# Properties predicted by machine learning for real and hypothetical materials (not calculations)

Zn5NiSe4I4 (Cmm2, no. 35)
functional: ML-HSE
predicted E_g: 2.12 eV

AgZnAlO3 (P1, no. 1)
functional: ML-HSE
predicted E_g: 2.21 eV

Li4Y2O5 (P-1, no. 2)
functional: ML-HSE
predicted E_g: 5.85 eV

K8Li8Se4SO3 (P21/c)
functional: ML-HSE
predicted E_g: 3.64 eV

KC2O4N5·2H2O (P1)
functional: ML-HSE
predicted E_g: 3.51 eV

SrYCuCS2 (Cmcm, no. 63)
functional: ML-HSE
predicted E_g: 1.32 eV

Cs3RbMo2O8 (P-3m1, no. 164)
functional: ML-HSE
predicted E_g: 6.06 eV

BeAlBS4 (I-4)
functional: ML-DD-RSH-CAM with spin-orbit coupling
predicted E_g: 4.37 eV

Sc3BiS4O2 (P-1, no. 2)
functional: ML-G0W0 with spin-orbit coupling
predicted E_g: 2.30 eV

Zn3Cu3Te2Se4 (R32, no. 155)
functional: ML-HSE
predicted E_g: 0.00 eV

K2Li2LaTe4 (C2/m)
functional: ML-HSE
predicted E_g: 0.23 eV

BiCoC3O3 (I41/amd, no. 141)
functional: ML-HSE
predicted E_g: 2.47 eV